Estimated by a model fitted to DFT

1. In(001) [I4/mmm] on NbN(10-12) [P-6m2]: ML-r2SCAN+rVV10 work of separation 2.63 J/m²
2. Cd(10-10) [P6_3/mmc] on LiI(110) [Fm-3m]: ML-r2SCAN+rVV10 (remark: this method failed a lab check: work of separation) work of separation 0.28 J/m²
3. Ba4As2O(001) [I4/mmm] on Rb2TeCl6(100) [Fm-3m]: ML-r2SCAN+rVV10 work of separation 0.25 J/m²
4. I-42d CuGaTe2(110) on Pbam PbZrO3(100): ML-r2SCAN+rVV10 work of separation 0.62 J/m²
5. Ti3SiC2(0001) [P6_3/mmc] on PbBr2(001) [Pnma]: ML-r2SCAN+rVV10 (remark: this method failed a lab check: work of separation) work of separation 2.17 J/m²
6. Pd2Si(10-10) [P-62m] on CdTe(110) [F-43m]: ML-r2SCAN+rVV10 (remark: this method failed a lab check: work of separation) work of separation 1.21 J/m²
7. R-3m YOF(0001) on F-43m BAs(111)A: ML-r2SCAN+rVV10 work of separation 0.4 J/m²
8. Ag(100) [Fm-3m] on Ca2PI(0001) [R-3m]: ML-r2SCAN+rVV10 (remark: this method failed a lab check: work of separation) work of separation 0.35 J/m²